{"compound": "tetragonal SnMgAs2", "space_group": "No. 122", "system": "neutral Sn vacancy (VSn), Sn-rich growth conditions", "method": "ML-r²SCAN", "E_form [eV]": 2.57}
{"compound": "monoclinic InSc2KS4", "space_group": "No. 12", "method": "ML-r2SCAN+rVV10", "electron band mass [mₑ]": 0.93}
{"compound": "ordered inverse spinel magnesium gallate", "space_group": "No. 91", "system": "Li-on-Mg substitution (LiMg)", "method": "ML-DD-RSH-CAM", "remark": "further charges may be stable", "(+/0) donor level above the valence band [eV]": 1.70}
{"compound": "cubic Be3MgSe4", "space_group": "No. 215", "method": "ML-r2SCAN, averaged at 300 K, over all directions", "direction-averaged hole mass [mₑ]": 0.77}
{"compound": "film of Sr3Co on amorphous Al2O3", "method": "ML-r²SCAN", "remark": "a learned potential made the glass; this method failed a lab check", "effective metal work function [eV]": 3.25}
{"compound": "orthorhombic CrUC2", "space_group": "No. 62", "system": "(110) facet", "method": "ML-r²SCAN", "γ_surf [J m⁻²]": 2.21}
{"compound": "Sr39LaCu15HgO64", "space_group": "C2", "method": "ML-HSE06", "predicted band gap [eV]": 1.80}
{"compound": "rhombohedral Pt2NiMg9N3", "space_group": "No. 166", "system": "(10-14) facet", "method": "ML-r²SCAN", "electron work function [eV]": 3.48}
{"compound": "KSb0.5Nb0.5O3–PbSnO3 heterointerface (substrate: KTaO3(001))", "method": "an ML model of a dielectric-dependent hybrid+SOC", "remark": "this method failed a lab check", "conduction band offset Ec(PbSnO3) − Ec(KNb0.5Sb0.5O3) [eV]": -0.51}
{"compound": "film of Rh3Sr on amorphous Al2O3, interfacial oxygen 4.5 nm⁻²", "method": "ML-r²SCAN", "remark": "a learned potential made the glass; this method failed a lab check", "effective metal work function [eV]": 4.05}
{"compound": "CrRhO2", "space_group": "R-3m", "method": "ML-r²SCAN", "Drude plasma frequency [eV]": 4.77}
{"compound": "In0.4375Ga0.5625As0.3125Sb0.6875–Hg0.125Cd0.3125Mg0.5625Se heterointerface (substrate: GaSb(110))", "method": "ML-HSE06+SOC", "remark": "this method failed a lab check", "conduction band offset Ec(Hg0.125Cd0.3125Mg0.5625Se) − Ec(In0.4375Ga0.5625As0.3125Sb0.6875) [eV]": 0.06}